| Compound | Space group | Method | Elastic tensor component C12 [GPa] |
|---|---|---|---|
| Ga2MnSeO3 | P1 | ML-r2SCAN meta-GGA | 55 |
| Zn3Mg2Se5 | Pa-3 | ML-r²SCAN+rVV10 | 43 |
| CdZn4MnLa3 | C2/m | ML-r2SCAN meta-GGA | 40 |
| CaAu2Sn3 | P4/mmm | ML-r2SCAN meta-GGA | 55 |
| CdBaTe2 | R-3m | ML-r²SCAN+rVV10 | 28 |
| BaRhZn3 | F-43m | ML-r2SCAN meta-GGA | 35 |
| BiLaEu | P63/mmc | ML-r²SCAN+rVV10 | 35 |
| Cs3Dy3Ga4Sn3S18 | P312 | ML-r²SCAN+rVV10 and r²SCAN | 19 |
| Sr2AlCr5Cu4Pt3 | C2 | ML-r2SCAN meta-GGA | 63 |
| Ti3Sr2O8 | P-1 | ML-r²SCAN+U | 74 |
| In2CaF8 | C2/m | ML-r2SCAN meta-GGA | 38 |
| BaCuAuGe2 | I-4m2 | ML-r2SCAN meta-GGA | 32 |
| Sc4FeCu2Ga | R-3m | ML-r2SCAN meta-GGA | 62 |
| Au3Pd7Ga8MgTb3 | Cmcm | ML-r2SCAN meta-GGA | 100 |
| RbLuS2 | P63/mmc | ML-r²SCAN+rVV10 | 29 |
| Au3Ge7 | P-1 | ML-r2SCAN meta-GGA | 59 |
| KAuI4O12 | C2 | ML-r2SCAN meta-GGA | 13 |
| Ba2Cd3Bi4 | Cmce | ML-r²SCAN+rVV10 | 29 |
| VCaKB6O13 | P21 | ML-r2SCAN meta-GGA | 26 |
| Hf18In6Ga3CoMo4 | P-3m1 | ML-r2SCAN meta-GGA | 90 |
| V3Mn4La2As | P4mm | ML-r2SCAN meta-GGA | 32 |
| HfCu2Sr2Se5 | C2/m | ML-r2SCAN meta-GGA | 33 |
| ScZrPS6 | C2/c | ML-r²SCAN+rVV10 | 21 |
| Rh3Ir3Ag10Cu5Mn3Y12 | Cmm2 | ML-r2SCAN meta-GGA | 70 |
| Ga3Y2La4 | C2/m | ML-r2SCAN meta-GGA | 32 |
| ScAsS3 | Pna21 | ML-r2SCAN meta-GGA | 22 |
| La2Si3GeIr3Pd | C2/m | ML-r2SCAN meta-GGA | 105 |
| Cu3U2P2O10F4 | Pnma | ML-r²SCAN+U | 72 |
| Ga4Pt4Ba3 | I-43m | ML-r2SCAN meta-GGA | 62 |
| TiNb5 | C2/m | ML-r2SCAN meta-GGA | 139 |
| WCu2HoLiSe6 | P-1 | ML-r2SCAN meta-GGA | 19 |
| FeCrKBF8 | P21 | ML-r2SCAN meta-GGA | 25 |